Estimated by a model fitted to DFT

estimated HSE06 predicts that a missing Be atom neighboring interstitial Li (v_Be–Li_i) in bromellite (beryllium oxide) has an E_bind (energy released on pairing) for v_Be^{0} + Li_i^{+1} → (v_Be–Li_i)^{+1} of 1.59 eV. ML-estimated HSE06 predicts that Al on Zr's site next to Re on Si's site in ZrSiO4 (space group I41/amd) has an E_bind (energy released on pairing) for Al_Zr^{-1} + Re_Si^{+2} → (Al_Zr–Re_Si)^{+1} of 1.06 eV. ML-HSE06 predicts that a C dopant on an O site neighboring interstitial K (C_O–K_i) in α-quartz germanium dioxide (space group P3_121, no. 152) has an E_bind (energy released on pairing) for neutral defects of 2.47 eV. surrogate HSE06 predicts that a Mg dopant on an In site neighboring interstitial Li (Mg_In–Li_i) in CuAu-I ordered In0.5Ga0.5As (space group P-4m2, no. 115) (an ordered alloy) has an E_bind (energy released on pairing) for neutral defects of 0.94 eV. surrogate HSE06 gives Li on Al's site next to Sn on Al's site in α-Al2O3 (space group R-3c) an E_bind (energy released on pairing) for Li_Al^{-2} + Sn_Al^{-1} → (Li_Al–Sn_Al)^{-3} of -0.57 eV. ML-predicted HSE06 gives an Al dopant on a C site neighboring a Sb dopant on a C site (Al_C–Sb_C) in 3C-silicon carbide an E_bind (energy released on pairing) for Al_C^{+1} + Sb_C^{+1} → (Al_C–Sb_C)^{+2} of 0.27 eV. ML-estimated HSE06 gives an Y dopant on a Ga site neighboring interstitial H (Y_Ga–H_i) in GaN (gallium nitride) an E_bind (energy released on pairing) for Y_Ga^{0} + H_i^{+1} → (Y_Ga–H_i)^{+1} of 0.54 eV. ML-estimated HSE06 predicts that a Lu dopant on a Hf site neighboring interstitial Be (Lu_Hf–Be_i) in monoclinic hafnium oxide has an E_bind (energy released on pairing) for Fermi level at the conduction band minimum of -0.19 eV. ML-predicted HSE06 gives a Ba dopant on a Si site neighboring interstitial F (Ba_Si–F_i) in α-quartz silica (space group P3_221, no. 154) an E_bind (energy released on pairing) for Ba_Si^{0} + F_i^{0} → (Ba_Si–F_i)^{0} of 2.43 eV. ML-HSE06 gives a S dopant on an O site neighboring interstitial N (S_O–N_i) in MgO (magnesium oxide) an E_bind (energy released on pairing) for S_O^{0} + N_i^{0} → (S_O–N_i)^{0} of 0.03 eV. estimated HSE06 gives a Ca dopant on a Zn site neighboring a Ti dopant on a Zn site (Ca_Zn–Ti_Zn) in ZnO (zinc oxide) an E_bind (energy released on pairing) for neutral defects of 0.08 eV. ML-predicted HSE06 predicts that Fe on Si's site next to interstitial H in β-Si3N4 (space group P63/m) has an E_bind (energy released on pairing) for neutral defects of 3.91 eV. ML-predicted HSE06 gives a Ga dopant on a B site neighboring a Na dopant on a B site (Ga_B–Na_B) in cubic boron arsenide an E_bind (energy released on pairing) for neutral defects of 0.26 eV. ML-predicted HSE06 gives Ga on La's site next to In on La's site in hexagonal La2O3 (space group P-3m1) an E_bind (energy released on pairing) for Ga_La^{0} + In_La^{0} → (Ga_La–In_La)^{0} of 0.25 eV. estimated HSE06 gives a Te dopant on a P site neighboring interstitial Fe (Te_P–Fe_i) in GaP (gallium phosphide) an E_bind (energy released on pairing) for neutral defects of 0.06 eV. ML-HSE06 gives a Be dopant on a Zr site neighboring a Hf dopant on a Zr site (Be_Zr–Hf_Zr) in m-zirconia an E_bind (energy released on pairing) for Be_Zr^{-2} + Hf_Zr^{0} → (Be_Zr–Hf_Zr)^{-2} of 0.08 eV.